Estimates for ideal, clean interfaces

tetragonal NbTe4(100) on an orthorhombic Pd3S(110) substrate; surrogate r2SCAN+rVV10; work of separation: 1.72 J/m²
Cu(001) on KCl(110) (rock salt structure); surrogate r2SCAN+rVV10 (remark: this method failed a lab check: a work of adhesion's change between two substrates); work of separation: 0.54 J/m²
tetragonal ZrAl3(001) on an orthorhombic BaTiO3(100) substrate; surrogate r2SCAN+rVV10 (remark: this method failed a lab check: work of separation); work of separation: 2.41 J/m²
Li(110) on Ti-ended CaTiO3(010) (orthorhombic perovskite structure); surrogate r2SCAN+rVV10 (remark: this method failed a lab check: a work of adhesion's change between two substrates); work of separation: 1.91 J/m²
Cu(001) on LaInO3(001) (orthorhombic perovskite structure); surrogate r2SCAN+rVV10 (remark: this method failed a lab check: a work of adhesion's change between two substrates); work of separation: 1.52 J/m²
cubic Pt(110) on an orthorhombic CrB(111) substrate; surrogate r2SCAN+rVV10; work of separation: 4.36 J/m²
Pnma Pt3Ge2(100) on Fm-3m Ca(111); surrogate r2SCAN+rVV10; work of separation: 3.2 J/m²
tetragonal Ti5Se4(100) on a cubic PdGa(110) substrate; surrogate r2SCAN+rVV10; work of separation: 1.36 J/m²
hexagonal ScB2(0001) on a cubic ScRh3(110) substrate; surrogate r2SCAN+rVV10; work of separation: 5.33 J/m²
hexagonal InN(10-10) on an orthorhombic ZnGeN2(010) substrate; surrogate r2SCAN+rVV10; work of separation: 2.09 J/m²
La(111) on LiYF4(112) (scheelite structure); surrogate r2SCAN+rVV10 (remark: this method failed a lab check: a work of adhesion's change between two substrates); work of separation: 0.71 J/m²
hexagonal Hf5Si3(10-10) on an orthorhombic BiInO3(110) substrate; surrogate r2SCAN+rVV10 (remark: this method failed a lab check: work of separation); work of separation: 3.05 J/m²
orthorhombic ZrSi2(010) on a monoclinic MgWO4(110) substrate; surrogate r2SCAN+rVV10 (remark: this method failed a lab check: work of separation); work of separation: 1.76 J/m²
Y(0001)/rock salt-structured NbC(001); surrogate r2SCAN+rVV10 (remark: this method has passed no lab check, and failed one on pairs that react); work of separation: 2.86 J/m²
tetragonal BaMoO4(001) on a tetragonal Cu2CdSnS4(001) substrate; surrogate r2SCAN+rVV10; work of separation: 0.52 J/m²
hexagonal Ti3SiC2(0001) on a hexagonal Ti2GaN(0001) substrate; surrogate r2SCAN+rVV10; work of separation: 5.97 J/m²